Estimated by a model fitted to DFT

Q: What does estimated HSE06 give for the chlorine-antimony pair (Cl$_{N}$–Sb$_{B}$) in h-boron nitride?
A: The binding energy E$_{b}$ (Fermi energy at the valence band edge, energy released on pairing) is -2.37 eV.

Task: estimate the ML-HSE06 result for the boron-strontium pair (B$_{Ga}$–Sr$_{Ga}$) in zinc-blende gallium arsenide (space group F$\bar{4}$3m).
Answer: binding energy E$_{b}$ ((B$_{Ga}$-Sr$_{Ga}$)$^{1-}$ formed from B$_{Ga}^{0}$ + Sr$_{Ga}^{1-}$, energy released on pairing) 0.34 eV

Q: What does surrogate HSE06 give for the aluminum-calcium pair (Al$_{In}$–Ca$_{In}$) in bixbyite indium oxide?
A: The binding energy E$_{b}$ (Fermi energy at mid-gap, energy released on pairing) is 0.06 eV.

Q: What does ML-HSE06 give for the arsenic-beryllium pair (As$_{Zn}$–Be$_{Zn}$) in zincite (zinc oxide)?
A: The binding energy E$_{b}$ (Fermi energy at the valence band edge, energy released on pairing) is 0.02 eV.

Q: What does ML-estimated HSE06 give for the lanthanum-magnesium pair (La$_{In}$–Mg$_{In}$) in zinc-blende indium phosphide?
A: The binding energy E$_{b}$ (neutral pair from neutral constituents, energy released on pairing) is 0.03 eV.

Q: What does ML-HSE06 give for N on S's site next to interstitial Fe in 2H-WS2 (space group P63/mmc)?
A: The binding energy E$_{b}$ ((N$_{S}$-Fe$_{i}$)$^{1+}$ formed from N$_{S}^{1-}$ + Fe$_{i}^{2+}$, energy released on pairing) is 1.63 eV.

Task: estimate the ML-HSE06 result for Re on Ga's site next to interstitial Be in wurtzite GaN (space group P63mc).
Answer: binding energy E$_{b}$ ((Re$_{Ga}$-Be$_{i}$)$^{1+}$ formed from Re$_{Ga}^{1-}$ + Be$_{i}^{2+}$, energy released on pairing) 1.72 eV

Task: estimate the estimated HSE06 result for interstitial Cl next to interstitial Mn in diamond cubic Si (space group Fd-3m).
Answer: binding energy E$_{b}$ (neutral pair from neutral constituents, energy released on pairing) 1.31 eV

Q: What does ML-predicted HSE06 give for Se on O's site next to interstitial F in monoclinic HfO2 (space group P21/c)?
A: The binding energy E$_{b}$ ((Se$_{O}$-F$_{i}$)$^{3+}$ formed from Se$_{O}^{4+}$ + F$_{i}^{1-}$, energy released on pairing) is 2.31 eV.

Task: estimate the ML-predicted HSE06 result for Mg on Si's site next to P on N's site in beta-Si3N4 (space group P63/m).
Answer: binding energy E$_{b}$ (Fermi energy at mid-gap, energy released on pairing) -0.2 eV

Q: What does estimated HSE06 give for the nitrogen-sodium pair (N$_{i}$–Na$_{i}$) in wurtzite aluminum nitride?
A: The binding energy E$_{b}$ ((N$_{i}$-Na$_{i}$)$^{1+}$ formed from N$_{i}^{0}$ + Na$_{i}^{1+}$, energy released on pairing) is 0.47 eV.

Task: estimate the ML-estimated HSE06 result for the lithium-tin pair (Li$_{In}$–Sn$_{Ga}$) in IGZO (InGaZnO$_{4}$) (space group P2/m) (an ordered alloy).
Answer: binding energy E$_{b}$ ((Li$_{In}$-Sn$_{Ga}$)$^{2+}$ formed from Li$_{In}^{1+}$ + Sn$_{Ga}^{1+}$, energy released on pairing) -0.06 eV

Task: estimate the ML-HSE06 result for W on Hf's site next to a vacancy of O in HfZrO4 (space group Pc) (an ordered alloy).
Answer: binding energy E$_{b}$ ((W$_{Hf}$-V$_{O}$)$^{2+}$ formed from W$_{Hf}^{0}$ + V$_{O}^{2+}$, energy released on pairing) 0.44 eV

Q: What does ML-HSE06 give for interstitial F next to interstitial N in monoclinic ZrO2 (space group P21/c)?
A: The binding energy E$_{b}$ ((F$_{i}$-N$_{i}$)$^{3-}$ formed from F$_{i}^{1-}$ + N$_{i}^{2-}$, energy released on pairing) is -0.08 eV.

Q: What does ML-predicted HSE06 give for the tellurium-fluorine pair (Te$_{As}$–F$_{i}$) in zinc-blende aluminum arsenide?
A: The binding energy E$_{b}$ ((Te$_{As}$-F$_{i}$)$^{0}$ formed from Te$_{As}^{1+}$ + F$_{i}^{1-}$, energy released on pairing) is 0.56 eV.

Q: What does ML-estimated HSE06 give for F on Si's site next to Sc on C's site in 3C-SiC (space group F-43m)?
A: The binding energy E$_{b}$ ((F$_{Si}$-Sc$_{C}$)$^{1+}$ formed from F$_{Si}^{1+}$ + Sc$_{C}^{0}$, energy released on pairing) is 3.47 eV.

Q: What does ML-estimated HSE06 give for the manganese-sulfur pair (Mn$_{Ca}$–S$_{F}$) in fluorite calcium fluoride?
A: The binding energy E$_{b}$ ((Mn$_{Ca}$-S$_{F}$)$^{2+}$ formed from Mn$_{Ca}^{1+}$ + S$_{F}^{1+}$, energy released on pairing) is 1.33 eV.

Task: estimate the surrogate HSE06 result for the molybdenum-fluorine pair (Mo$_{Ge}$–F$_{i}$) in rutile germanium dioxide (space group P4$_{2}$/mnm).
Answer: binding energy E$_{b}$ ((Mo$_{Ge}$-F$_{i}$)$^{1+}$ formed from Mo$_{Ge}^{2+}$ + F$_{i}^{1-}$, energy released on pairing) 1.25 eV

Q: What does ML-estimated HSE06 give for C on O's site next to Fe on Si's site in alpha-quartz SiO2 (space group P3221)?
A: The binding energy E$_{b}$ ((C$_{O}$-Fe$_{Si}$)$^{3-}$ formed from C$_{O}^{2-}$ + Fe$_{Si}^{1-}$, energy released on pairing) is -1.35 eV.

Task: estimate the ML-estimated HSE06 result for the phosphorus-manganese pair (P$_{Mo}$–Mn$_{i}$) in 2H-molybdenum disulfide.
Answer: binding energy E$_{b}$ (Fermi energy at the valence band edge, energy released on pairing) 1.19 eV

Q: What does ML-HSE06 give for the chlorine-lithium pair (Cl$_{Sb}$–Li$_{Ga}$) in zinc-blende gallium antimonide?
A: The binding energy E$_{b}$ (neutral pair from neutral constituents, energy released on pairing) is 2.49 eV.

Q: What does surrogate HSE06 give for the iodine-vacancy pair (I$_{Se}$–V$_{Zn}$) in zinc-blende ZnSe?
A: The binding energy E$_{b}$ (neutral pair from neutral constituents, energy released on pairing) is 2.74 eV.

Task: estimate the ML-predicted HSE06 result for the carbon-silicon pair (C$_{La}$–Si$_{Al}$) in rhombohedral perovskite lanthanum aluminate.
Answer: binding energy E$_{b}$ ((C$_{La}$-Si$_{Al}$)$^{0}$ formed from C$_{La}^{1-}$ + Si$_{Al}^{1+}$, energy released on pairing) 0.5 eV

Task: estimate the ML-predicted HSE06 result for Cl on O's site next to Sr on Mg's site in MgO (space group Fm-3m).
Answer: binding energy E$_{b}$ (Fermi energy at mid-gap, energy released on pairing) 0.11 eV

Q: What does estimated HSE06 give for the zirconium-iron pair (Zr$_{Be}$–Fe$_{i}$) in wurtzite beryllium oxide (space group P6$_{3}$mc)?
A: The binding energy E$_{b}$ (neutral pair from neutral constituents, energy released on pairing) is 1.61 eV.

Task: estimate the surrogate HSE06 result for the tin-zinc pair (Sn$_{La}$–Zn$_{La}$) in hexagonal lanthanum oxide (space group P$\bar{3}$m1).
Answer: binding energy E$_{b}$ ((Sn$_{La}$-Zn$_{La}$)$^{4-}$ formed from Sn$_{La}^{1-}$ + Zn$_{La}^{3-}$, energy released on pairing) 0.18 eV

Task: estimate the surrogate HSE06 result for the cobalt-iron pair (Co$_{i}$–Fe$_{i}$) in germanium-I.
Answer: binding energy E$_{b}$ ((Co$_{i}$-Fe$_{i}$)$^{1+}$ formed from Co$_{i}^{1+}$ + Fe$_{i}^{0}$, energy released on pairing) 0.26 eV

Q: What does ML-HSE06 give for the nitrogen-hydrogen pair (N$_{O}$–H$_{i}$) in cassiterite (tin dioxide)?
A: The binding energy E$_{b}$ ((N$_{O}$-H$_{i}$)$^{6+}$ formed from N$_{O}^{5+}$ + H$_{i}^{1+}$, energy released on pairing) is -1.22 eV.

Q: What does surrogate HSE06 give for the tantalum-zirconium pair (Ta$_{Al}$–Zr$_{Al}$) in α-alumina?
A: The binding energy E$_{b}$ ((Ta$_{Al}$-Zr$_{Al}$)$^{3-}$ formed from Ta$_{Al}^{2-}$ + Zr$_{Al}^{1-}$, energy released on pairing) is 1.76 eV.

Q: What does ML-HSE06 give for the phosphorus-yttrium pair (P$_{Zn}$–Y$_{Zn}$) in zinc telluride (ZnTe) (space group F$\bar{4}$3m)?
A: The binding energy E$_{b}$ ((P$_{Zn}$-Y$_{Zn}$)$^{2+}$ formed from P$_{Zn}^{1+}$ + Y$_{Zn}^{1+}$, energy released on pairing) is 0.05 eV.

Task: estimate the ML-estimated HSE06 result for the germanium-nitrogen pair (Ge$_{Ga}$–N$_{i}$) in monoclinic gallium oxide.
Answer: binding energy E$_{b}$ ((Ge$_{Ga}$-N$_{i}$)$^{0}$ formed from Ge$_{Ga}^{1+}$ + N$_{i}^{1-}$, energy released on pairing) 0.63 eV